Predictions of a model fitted to DFT for known or invented materials

| Crystal | Method | Remark | Mass per unit volume [g/cm³] |
|---|---|---|---|
| glassy Hf-Si-O-N (cation ratio Hf:Si = 82:18, N/(N+O) = 0.5) | ML-r²SCAN+rVV10 | a learned potential made the glass | 9.0 |
| glassy ZnAlMgOx (Zn:Al:Mg = 69:16:15) | ML-r²SCAN+rVV10 | a learned potential made the glass | 4.7 |
| amorphous Si56B21Co23 | ML-DFT (r2SCAN) | a learned potential made the glass | 4.8 |
| melt-quenched amorphous Co–B–P (81 at.% Co, 16 at.% B and 3 at.% P) | ML-DFT (r2SCAN) | a learned potential made the glass | 8.4 |
| glassy In–Ge–Sb–S (43 at.% In, 12 at.% Ge, 27 at.% Sb and 18 at.% S) | ML-r²SCAN+rVV10 | a learned potential made the glass | 5.9 |
| glassy Sc–Sn–Ge–As (46 at.% Sc, 8 at.% Sn, 33 at.% Ge and 13 at.% As) | ML-r²SCAN+rVV10 | a learned potential made the glass | 4.9 |
| amorphous Ge24S76 | ML-r²SCAN+rVV10 | a learned potential made the glass | 2.5 |
| amorphous Si61Al15Mg13B11 oxynitride with 50% N | ML-r²SCAN+rVV10 | a learned potential made the glass | 2.8 |